Machine-learning estimates, not calculations

| Crystal | Space group | System | Method | Result |
|---|---|---|---|---|
| monoclinic HfO2 | P21/c | Cu on Hf's site next to Mg on Hf's site | surrogate HSE06 | pairing energy for (Cu<sub>Hf</sub>-Mg<sub>Hf</sub>)<sup>-3</sup> formed from Cu<sub>Hf</sub><sup>-1</sup> + Mg<sub>Hf</sub><sup>-2</sup> (energy released on pairing) 0.23 eV |
| monoclinic ZrO<sub>2</sub> | P2<sub>1</sub>/c | Ba–C defect pair (Ba<sub>Zr</sub>–C<sub>O</sub>) | ML-predicted HSE06 | pairing energy for neutral pair from neutral constituents (energy released on pairing) 4.71 eV |
| hexagonal GeO<sub>2</sub> | - | Mg–Zn defect pair (Mg<sub>Ge</sub>–Zn<sub>Ge</sub>) | ML-HSE06 | pairing energy for (Mg<sub>Ge</sub>-Zn<sub>Ge</sub>)<sup>-2</sup> formed from Mg<sub>Ge</sub><sup>0</sup> + Zn<sub>Ge</sub><sup>-2</sup> (energy released on pairing) 1.21 eV |
| 4H-SiC | P63mc | B on Si's site next to Ga on C's site | surrogate HSE06 | pairing energy for neutral pair from neutral constituents (energy released on pairing) 2.36 eV |
| β-Ga<sub>2</sub>O<sub>3</sub> | - | Al–Mo defect pair (Al<sub>Ga</sub>–Mo<sub>Ga</sub>) | ML-HSE06 | pairing energy for (Al<sub>Ga</sub>-Mo<sub>Ga</sub>)<sup>+1</sup> formed from Al<sub>Ga</sub><sup>0</sup> + Mo<sub>Ga</sub><sup>+1</sup> (energy released on pairing) -0.02 eV |
| diamond cubic Si | Fd-3m | Be on Si's site next to Pt on Si's site | ML-predicted HSE06 | pairing energy for (Be<sub>Si</sub>-Pt<sub>Si</sub>)<sup>-1</sup> formed from Be<sub>Si</sub><sup>-2</sup> + Pt<sub>Si</sub><sup>+1</sup> (energy released on pairing) 1.23 eV |
| wurtzite GaN | P6<sub>3</sub>mc | Cl–Fe defect pair (Cl<sub>N</sub>–Fe<sub>Ga</sub>) | ML-HSE06 | pairing energy for neutral pair from neutral constituents (energy released on pairing) 1.81 eV |
| alpha-Al<sub>2</sub>O<sub>3</sub> | R-3c | Sb–Zr defect pair (Sb<sub>Al</sub>–Zr<sub>Al</sub>) | ML-HSE06 | pairing energy for (Sb<sub>Al</sub>-Zr<sub>Al</sub>)<sup>-1</sup> formed from Sb<sub>Al</sub><sup>-1</sup> + Zr<sub>Al</sub><sup>0</sup> (energy released on pairing) 1.77 eV |
| bixbyite In<sub>2</sub>O<sub>3</sub> | Ia-3 | Na–Sr defect pair (Na<sub>In</sub>–Sr<sub>In</sub>) | ML-HSE06 | pairing energy for neutral pair from neutral constituents (energy released on pairing) 1.38 eV |
| Ge-I | - | substitutional vanadium neighboring an O interstitial | ML-predicted HSE06 | pairing energy for (vanadium<sub>Ge</sub>-O<sub>i</sub>)<sup>+1</sup> formed from vanadium<sub>Ge</sub><sup>+1</sup> + O<sub>i</sub><sup>0</sup> (energy released on pairing) 0.65 eV |